C2/c ZnSiO3(110) on P-3m1 HfS2(0001) / ML-r2SCAN+rVV10 with HSE06 band edges / valence band step from HfS2 to ZnSiO3 -2.27 eV
film of cubic SrTiO3(100) on hexagonal InN(11-20) / ML-r2SCAN+rVV10 with HSE06 band edges / valence band step from InN to SrTiO3 -0.99 eV
film of monoclinic NdPO4(001) on orthorhombic perovskite BaPbO3(121), fit 2 / ML-r2SCAN+rVV10 with HSE06 band edges (remark: 4f levels left out) / valence band step from BaPbO3 to NdPO4 -0.98 eV
film of orthorhombic Ca2Sn(100) on orthorhombic K2PtS2(011) / ML-r2SCAN+rVV10 with HSE06 band edges / valence band step from K2PtS2 to Ca2Sn 2.34 eV
film of monoclinic Al2O3(100) on tetragonal ThOTe(001) / ML-r2SCAN+rVV10 with HSE06 band edges / valence band step from ThOTe to Al2O3 -2.27 eV
film of cubic ScNiBi(110) on layered perovskite Ca3Ti2O7(100) / ML-r2SCAN+rVV10 with HSE06 band edges / valence band step from Ca3Ti2O7 to ScNiBi 3.86 eV
film of cubic Rb2S(111) on orthorhombic CaSO4(001) / ML-r2SCAN+rVV10 with HSE06 band edges / valence band step from CaSO4 to Rb2S 4.19 eV
film of B1 MgO(100) on tetragonal ZnSiAs2(100) / ML-r2SCAN+rVV10 with HSE06 band edges / valence band step from ZnSiAs2 to MgO -1.45 eV
film of tetragonal BaO2(001) on tetragonal MnO2(110) / ML-r2SCAN+rVV10 with HSE06 band edges / valence band step from MnO2 to BaO2 0.68 eV
Fm-3m K2Te(111) on R-3c Al2O3(01-12) / ML-r2SCAN+rVV10 with HSE06 band edges / valence band step from Al2O3 to K2Te 2.68 eV
film of trigonal ZrSe2(0001) on hexagonal WS2(0001) / ML-r2SCAN+rVV10 with HSE06 band edges / valence band step from WS2 to ZrSe2 -0.36 eV
film of cubic SrF2(111) on cubic SrTiO3(100) / ML-r2SCAN+rVV10 with HSE06 band edges / valence band step from SrTiO3 to SrF2 -2.85 eV
film of palmierite-type Sr3V2O8(01-12) on rock-salt NiO(100) / ML-r2SCAN+rVV10 with HSE06 band edges / valence band step from NiO to Sr3V2O8 -1.92 eV
film of rhombohedral Fe2O3(0001) on zircon GdVO4(100) / ML-r2SCAN+rVV10 with HSE06 band edges (remark: 4f levels left out) / valence band step from GdVO4 to Fe2O3 1.73 eV
film of cubic antiperovskite Ca3PN(110) on cubic AlP(110) / ML-r2SCAN+rVV10 with HSE06 band edges / valence band step from AlP to Ca3PN 1.68 eV
film of rhombohedral BaGeF6(10-10) on orthorhombic LiC(112), fit 3 / ML-r2SCAN+rVV10 with HSE06 band edges / valence band step from LiC to BaGeF6 -4.18 eV
P4/nmm AcOCl(001) on P63mc ZnS(10-10) [4H polytype] / ML-r2SCAN+rVV10 with HSE06 band edges / valence band step from ZnS to AcOCl -1.30 eV
film of rhombohedral NaHoS2(10-14) on cubic ZnSe(110) / ML-r2SCAN+rVV10 with HSE06 band edges (remark: 4f levels left out) / valence band step from ZnSe to NaHoS2 -0.76 eV
film of orthorhombic La3TaO7(100) on tetragonal CuInSe2(101), fit 2 / ML-r2SCAN+rVV10 with HSE06 band edges / valence band step from CuInSe2 to La3TaO7 -1.00 eV
film of cubic ScPdSb(100) on cubic BeS(111)B, fit 2 / ML-r2SCAN+rVV10 with HSE06 band edges / valence band step from BeS to ScPdSb 2.71 eV
Cmcm CaSO4(010) on I41/amd SrCu2O2(100) / ML-r2SCAN+rVV10 with HSE06 band edges / valence band step from SrCu2O2 to CaSO4 -3.70 eV
film of rhombohedral CuInO2(01-12) on orthorhombic ZnSiN2(010), fit 3 / ML-r2SCAN+rVV10 with HSE06 band edges / valence band step from ZnSiN2 to CuInO2 1.01 eV
I4mm BaSrTi2O6(110) [perovskite (100)] on Pbca HfO2(010) / ML-r2SCAN+rVV10 with HSE06 band edges / valence band step from HfO2 to BaSrTi2O6 0.86 eV
film of cubic BaSnO3(110) on rhombohedral Ba3As2O8(01-12) / ML-r2SCAN+rVV10 with HSE06 band edges / valence band step from Ba3As2O8 to BaSnO3 0.30 eV
I4/mcm BaTe2(100) on R-3m SnSb2Te4(0001) / ML-r2SCAN+rVV10 with HSE06 band edges / valence band step from SnSb2Te4 to BaTe2 0.29 eV
film of cubic BaF2(111) on hexagonal GaN(10-10), fit 2 / ML-r2SCAN+rVV10 with HSE06 band edges / valence band step from GaN to BaF2 -4.04 eV
film of orthorhombic PdSe2(001) on cubic C(100) / ML-r2SCAN+rVV10 with HSE06 band edges / valence band step from C to PdSe2 1.19 eV
film of cubic OsSi(110) on cubic Si(110), fit 3 / ML-r2SCAN+rVV10 with HSE06 band edges / valence band step from Si to OsSi 0.54 eV
film of trigonal ZrS2(0001) on rhombohedral Bi2Te2S(0001) / ML-r2SCAN+rVV10 with HSE06 band edges / valence band step from Bi2Te2S to ZrS2 -1.29 eV
film of cubic NaCl(110) on sulvanite-type Cu3TaTe4(100) / ML-r2SCAN+rVV10 with HSE06 band edges / valence band step from Cu3TaTe4 to NaCl -3.09 eV
film of hexagonal BeO(10-10) on cubic Ge(100) / ML-r2SCAN+rVV10 with HSE06 band edges / valence band step from Ge to BeO -4.59 eV
Pn-3m Cu2O(111) on Fm-3m SrF2(111) / ML-r2SCAN+rVV10 with HSE06 band edges / valence band step from SrF2 to Cu2O 4.87 eV